Surrogate-model predictions

With ML-predicted HSE06, we obtain for Al on the Ga sublattice directly beside Si at a site normally held by Ga in zinc-blende GaAs a fixed-charge binding energy (q = +1) of -0.02 eV.

Calculations on a Sn atom occupying a Sc site paired with a V_O vacancy in cubic Sc2O3 in Ia-3 with ML-predicted HSE06 (remark: shallow levels aren't counted) yield a transition level above valence band (0/-1) of 4.65 eV.

Calculations on Ta at a site normally held by Hf adjacent to one C atom in an interstitial position in monoclinic HfO2 with ML-predicted HSE06 (remark: shallow levels aren't counted) yield an energy of the -2/-3 transition above the valence band top of 5.41 eV.

With ML-estimated HSE06, we obtain for the Be_In substitutional defect paired with the F_O substitutional defect at nearest-neighbour distance in bixbyite In2O3 a neutral binding energy of 2.36 eV.

Calculations on interstitial Ag diffusion in Al2O3 in C2/m (θ-phase, charge 0) with estimated HSE06 yield a rate-limiting migration barrier of 0.19 eV.

With ML-estimated r2SCAN, we obtain for migration of interstitial Te in HfSiO4 in I41/amd (zircon-type, charge -2) an activation energy for migration of 0.58 eV.

With ML-r2SCAN, we obtain for Cr interstitial in charge state +1 in SiO2 in P3221 (α-quartz) an energy barrier for diffusion (excluding formation) of 0.35 eV.

With ML-predicted HSE06, we obtain for Mn at an interstitial site directly beside the As-on-Si substitution in diamond cubic Si in Fd-3m a neutral binding energy of 0.36 eV.